Estimated by a model fitted to DFT

Compound  Symmetry  System  Theory  Remark  Result
4H-SiC  -  substitutional Al on the Si site as a nearest neighbour of O at a site normally held by Si  ML-estimated HSE06  shallow levels aren't counted  position of the +1/0 level above the VBM 1.09 eV
θ-Al2O3  -  substitutional As on the Al site immediately neighbouring the N interstitial  estimated HSE06  shallow levels aren't counted  ε(0/-1) referenced to the valence band edge 4.07 eV
tetragonal SrTiO3  -  complex of interstitial Fe and a single P atom replacing Ti at nearest-neighbour separation  ML-HSE06  shallow levels aren't counted  E(+2/+1) − E_VBM 3.13 eV
m-HfO2  -  nearest-neighbour configuration of a single C atom replacing O and the W_Hf substitutional defect  ML-estimated HSE06  shallow levels aren't counted  +8/+6 level relative to the VBM 1.33 eV
α-quartz SiO2  -  Li in an interstitial position paired with vanadium in an interstitial position  estimated HSE  shallow levels aren't counted  donor level (1+/0) above Ev 5.15 eV
monoclinic Ga2O3  -  C at an O site paired with Mo replacing a Ga atom  ML-HSE06  shallow levels aren't counted  transition level above valence band (+3/+2) 1.76 eV
rock-salt MgO  -  Sc on the Mg site paired with substitutional Se on the O sublattice  ML-estimated HSE06  shallow levels aren't counted  ε(+1/0) referenced to the valence band edge 6.08 eV
wurtzite ZnO  -  Al-on-Zn substitution and interstitial Mn side by side  ML-HSE06  shallow levels aren't counted  E(+2/+1) − E_VBM 1.53 eV
ZrSiO4  I41/amd  F_O-Ge_Zr complex  estimated HSE06  shallow levels aren't counted  transition level above valence band (+1/-1) 4.13 eV
wurtzite GaN  P63mc  interstitial Cr next to interstitial F  ML-predicted HSE06  shallow levels aren't counted  transition level above valence band (+1/0) 2.17 eV
monoclinic ZrO2  -  complex of substitutional Nb on the Zr sublattice and a N_i interstitial  ML-predicted HSE06  shallow levels aren't counted  transition level above valence band (-2/-3) 4.93 eV
bixbyite In2O3  Ia-3  Mn_i interstitial beside sulfur at an oxygen site  ML-predicted HSE06  shallow levels aren't counted  transition level above valence band (+5/+3) 0.82 eV